Rough figures, taken from calculations and perturbed at random.

This section concerns a Σ7(123) W GB whose interstitial site 1 is occupied by C, whose segregation energy per defect in approximate r²SCAN (Ansatz, relaxing) is about -1.7 eV.
The predicted segregation energy per defect for Ru (20-21) GB with O_i (site 1) + C_i (site 3) + O_Ru (loose site), using approximate r2SCAN, is about -0.93 eV.
What does approximate r²SCAN (VASP, on a learned potential's structure, coarse mesh) give for the segregation energy per defect of a Σ = 9 (114) grain boundary in W with solute S in interstitial void 1? about -2.72 eV.
The approximate r²SCAN (VASP, on a learned potential's structure, cutoff ev: 450, mesh ang: 32, semicore: True) functional places the segregation energy per defect for a Σ7(123) W GB whose interstitial site 2 is occupied by H at about -1.3 eV.
With exchange and correlation described by approximate r²SCAN (Ansatz, on a learned potential's structure, grain ang: 14, mesh ang: 32, relaxed ang: 10), the segregation energy per defect for the Mo Σ5(210) GB with interstitial O (site 1), interstitial S (site 2) and a vacancy (expanded site) in a 2× supercell is -2.37 eV.
The approximate HSE06 (Ansatz, on a learned potential's structure, coarse mesh) number for the segregation energy per defect of a Σ = 13 (134) boundary in molybdenum modeled in a cell enlarged 2-fold with an atom missing from the crowded site is -0.17 eV.
At the approximate LDA (VASP, on a learned potential's structure, mesh ang: 48) level, the segregation energy per defect for a Σ9(221) grain boundary in Cu with substitutional S at the tight site is -0.9 eV.
